Q: What does ML-r²SCAN give for PdPtSc2Ti4 (space group Amm2, orthorhombic) (remark: probably metallic, and in good metals electrons carry most of the heat)?
A: The minimum lattice thermal conductivity κ_min is 0.87 W/m-K.